amorphous Zr-doped La₂O₃ (12 cation % Zr) by ML-r²SCAN+rVV10 (remark: a learned potential made the glass) → mass per unit volume 6.14 g cm⁻³
amorphous Al88Cr12 oxide by ML-r²SCAN+rVV10 (remark: a learned potential made the glass) → mass per unit volume 3.47 g cm⁻³
amorphous silicon-antimony-tellurium-selenium (31 at.% Si, 10 at.% Sb, 7 at.% Te and 52 at.% Se) by ML-r²SCAN+rVV10 (remark: a learned potential made the glass) → mass per unit volume 3.73 g cm⁻³
amorphous As49Sb9Sn8Te34 by ML-r²SCAN+rVV10 (remark: a learned potential made the glass) → mass per unit volume 5.53 g cm⁻³
gallium-iron amorphous alloy (56 at.% Ga and 44 at.% Fe) by ML-r²SCAN (remark: a learned potential made the glass) → mass per unit volume 7.35 g cm⁻³
amorphous aluminum-germanium-selenium (51 at.% Al, 10 at.% Ge and 39 at.% Se) by ML-r²SCAN+rVV10 (remark: a learned potential made the glass) → mass per unit volume 3.72 g cm⁻³
amorphous Al91La5Si4 oxynitride with 62% N by ML-r²SCAN+rVV10 (remark: a learned potential made the glass) → mass per unit volume 3.36 g cm⁻³
a-Ta-Zr-Al-O (cation ratio Ta:Zr:Al = 60:25:15) by ML-r²SCAN+rVV10 (remark: a learned potential made the glass) → mass per unit volume 6.70 g cm⁻³
iron-boron-phosphorus amorphous alloy (63 at.% Fe, 18 at.% B and 19 at.% P) by ML-r²SCAN (remark: a learned potential made the glass) → mass per unit volume 6.72 g cm⁻³
a-SbTe₃ by ML-r²SCAN+rVV10 (remark: a learned potential made the glass) → mass per unit volume 5.88 g cm⁻³
amorphous aluminum-tellurium-sulfur (7 at.% Al, 78 at.% Te and 15 at.% S) by ML-r²SCAN+rVV10 (remark: a learned potential made the glass) → mass per unit volume 5.20 g cm⁻³
a-Al-Si-K-O (cation ratio Al:Si:K = 44:38:18) by ML-r²SCAN+rVV10 (remark: a learned potential made the glass) → mass per unit volume 2.39 g cm⁻³
a-P-Ba-Zr-O (cation ratio P:Ba:Zr = 43:38:19) by ML-r²SCAN+rVV10 (remark: a learned potential made the glass) → mass per unit volume 4.32 g cm⁻³
amorphous Zn/Ge-doped Na₂O (11 cation % Zn and 10 cation % Ge) by ML-r²SCAN+rVV10 (remark: a learned potential made the glass) → mass per unit volume 3.45 g cm⁻³
amorphous tin-germanium-selenium (9 at.% Sn, 48 at.% Ge and 43 at.% Se) by ML-r²SCAN+rVV10 (remark: a learned potential made the glass) → mass per unit volume 5.06 g cm⁻³
a-Ga-Nb-Zn-O (cation ratio Ga:Nb:Zn = 43:37:20) by ML-r²SCAN+rVV10 (remark: a learned potential made the glass) → mass per unit volume 4.90 g cm⁻³
amorphous Si98Zr2 oxynitride with 65% N by ML-r²SCAN+rVV10 (remark: a learned potential made the glass) → mass per unit volume 2.93 g cm⁻³
a-Ta-Zr-Al-O (cation ratio Ta:Zr:Al = 66:23:11) by ML-r²SCAN+rVV10 (remark: a learned potential made the glass) → mass per unit volume 6.85 g cm⁻³
a-Si-Te-Ti-Al-O (cation ratio Si:Te:Ti:Al = 51:35:12:2) by ML-r²SCAN+rVV10 (remark: a learned potential made the glass) → mass per unit volume 3.67 g cm⁻³
a-Hf₂₆.₇Si₇.₅O₆₀.₅N₅.₃ by ML-r²SCAN+rVV10 (remark: a learned potential made the glass) → mass per unit volume 8.03 g cm⁻³
amorphous hafnium-tellurium-sulfur (19 at.% Hf, 10 at.% Te and 71 at.% S) by ML-r²SCAN+rVV10 (remark: a learned potential made the glass) → mass per unit volume 4.72 g cm⁻³
amorphous germanium-phosphorus-tellurium-selenium (23 at.% Ge, 5 at.% P, 33 at.% Te and 39 at.% Se) by ML-r²SCAN+rVV10 (remark: a learned potential made the glass) → mass per unit volume 4.68 g cm⁻³
amorphous Ge/Sr-doped SiO₂ (8 cation % Ge and 7 cation % Sr) by ML-r²SCAN+rVV10 (remark: a learned potential made the glass) → mass per unit volume 2.54 g cm⁻³
a-In-Ga-Mg-Zn-O (cation ratio In:Ga:Mg:Zn = 55:25:14:6) by ML-r²SCAN+rVV10 (remark: a learned potential made the glass) → mass per unit volume 6.04 g cm⁻³
a-La-Si-Al-O (cation ratio La:Si:Al = 45:31:24) by ML-r²SCAN+rVV10 (remark: a learned potential made the glass) → mass per unit volume 4.60 g cm⁻³
a-Hf-Si-Al-O (cation ratio Hf:Si:Al = 53:38:9) by ML-r²SCAN+rVV10 (remark: a learned potential made the glass) → mass per unit volume 6.08 g cm⁻³
amorphous hafnium-arsenic-selenium-sulfur (13 at.% Hf, 21 at.% As, 20 at.% Se and 46 at.% S) by ML-r²SCAN+rVV10 (remark: a learned potential made the glass) → mass per unit volume 4.26 g cm⁻³
a-(Y₀.₈₆Al₀.₁₄)₂O₃ by ML-r²SCAN+rVV10 (remark: a learned potential made the glass) → mass per unit volume 4.90 g cm⁻³
a-Nb-Ti-Si-O (cation ratio Nb:Ti:Si = 37:33:30) by ML-r²SCAN+rVV10 (remark: a learned potential made the glass) → mass per unit volume 3.52 g cm⁻³
amorphous Ta68La19Ge13 oxide by ML-r²SCAN+rVV10 (remark: a learned potential made the glass) → mass per unit volume 7.05 g cm⁻³
a-Al-Ge-Si-O (cation ratio Al:Ge:Si = 47:45:8) by ML-r²SCAN+rVV10 (remark: a learned potential made the glass) → mass per unit volume 3.63 g cm⁻³
calcium-lanthanum-zirconium amorphous alloy (59 at.% Ca, 28 at.% La and 13 at.% Zr) by ML-r²SCAN (remark: a learned potential made the glass) → mass per unit volume 3.11 g cm⁻³